{"formula": "K6Ge2O7", "sg": "P2_1/c, #14", "case": "V_{K} defect", "xc": "ML-r²SCAN with HSE06 band edges", "remark": "further charges may be stable", "transition level above valence band (0/-1) [eV]": 1.44}